Machine-learning estimates for materials that may not exist

[ML-DFT-r2SCAN] SrLa2HfO6 (R3): m_h = 4.0 m_e